Crystal; Method; Remark; ρ [g/cm3]
glassy TaHfAlOx (Ta:Hf:Al = 53:43:4); ML-r2SCAN+rVV10; a learned potential made the glass; 8.26
glassy TiLaSiOx (Ti:La:Si = 52:38:10); ML-r2SCAN+rVV10; a learned potential made the glass; 4.85
amorphous Nb52Ta24Zr24; ML-r2SCAN; a learned potential made the glass; 9.50
non-crystalline Fe–La–B (65 at.% Fe, 13 at.% La and 22 at.% B); ML-r2SCAN; a learned potential made the glass; 6.86
non-crystalline Fe–Mn–B (44 at.% Fe, 20 at.% Mn and 36 at.% B); ML-r2SCAN; a learned potential made the glass; 6.80
non-crystalline Ni–W (62 at.% Ni and 38 at.% W); ML-r2SCAN; a learned potential made the glass; 14.11
glassy Al-Si-O-N (cation ratio Al:Si = 55:45, N/(N+O) = 0.5); ML-r2SCAN+rVV10; a learned potential made the glass; 2.99
glassy Si-B-O-N (cation ratio Si:B = 72:28, N/(N+O) = 0.3); ML-r2SCAN+rVV10; a learned potential made the glass; 2.31
amorphous Al64N25Pd11; ML-r2SCAN; a learned potential made the glass; 3.56
glassy Ge–As–Te–Se (34 at.% Ge, 25 at.% As, 4 at.% Te and 37 at.% Se); ML-r2SCAN+rVV10; a learned potential made the glass; 4.71
glassy Si-Al-Ba-O-N (cation ratio Si:Al:Ba = 66:26:8, N/(N+O) = 0.34); ML-r2SCAN+rVV10; a learned potential made the glass; 3.05
amorphous Ge49Si9Te42; ML-r2SCAN+rVV10; a learned potential made the glass; 5.20
glassy Ge–Si–Te–Se (23 at.% Ge, 26 at.% Si, 44 at.% Te and 7 at.% Se); ML-r2SCAN+rVV10; a learned potential made the glass; 4.57
non-crystalline Fe–Ni–B–C (59 at.% Fe, 19 at.% Ni, 6 at.% B and 16 at.% C); ML-r2SCAN; a learned potential made the glass; 7.54
glassy Sb–Se–S (15 at.% Sb, 66 at.% Se and 19 at.% S); ML-r2SCAN+rVV10; a learned potential made the glass; 4.23
amorphous Si59Ba41 oxynitride with 25% N; ML-r2SCAN+rVV10; a learned potential made the glass; 4.11
amorphous Ti61Al24Y15 oxynitride with 30% N; ML-r2SCAN+rVV10; a learned potential made the glass; 4.13
glassy PHfOx (P:Hf = 60:40); ML-r2SCAN+rVV10; a learned potential made the glass; 4.65
amorphous W53P38Ti9; ML-r2SCAN; a learned potential made the glass; 12.51
glassy Ti–As–Se (39 at.% Ti, 29 at.% As and 32 at.% Se); ML-r2SCAN+rVV10; a learned potential made the glass; 4.73
amorphous Sc38Sr31Fe31 oxide; ML-r2SCAN+rVV10; a learned potential made the glass; 4.35
amorphous Ge63Te30La7 oxide; ML-r2SCAN+rVV10; a learned potential made the glass; 4.72
amorphous Si74Te18Zr8 oxynitride with 46% N; ML-r2SCAN+rVV10; a learned potential made the glass; 3.54
non-crystalline Fe–B–C (67 at.% Fe, 24 at.% B and 9 at.% C); ML-r2SCAN; a learned potential made the glass; 7.10
amorphous Ge40As46Te14; ML-r2SCAN+rVV10; a learned potential made the glass; 5.17
glassy Al–S (38 at.% Al and 62 at.% S); ML-r2SCAN+rVV10; a learned potential made the glass; 2.65
glassy La-Sc-O-N (cation ratio La:Sc = 84:16, N/(N+O) = 0.08); ML-r2SCAN+rVV10; a learned potential made the glass; 5.92
glassy Ti–As–Se (18 at.% Ti, 10 at.% As and 72 at.% Se); ML-r2SCAN+rVV10; a learned potential made the glass; 4.33
amorphous Hf62Co22Al16 oxide; ML-r2SCAN+rVV10; a learned potential made the glass; 8.10
amorphous Ta75Nb16Ti9 oxide; ML-r2SCAN+rVV10; a learned potential made the glass; 6.69
glassy TiTaNbOx (Ti:Ta:Nb = 47:31:22); ML-r2SCAN+rVV10; a learned potential made the glass; 5.36
glassy Ga–Ge–Sb–Se (16 at.% Ga, 19 at.% Ge, 18 at.% Sb and 47 at.% Se); ML-r2SCAN+rVV10; a learned potential made the glass; 5.07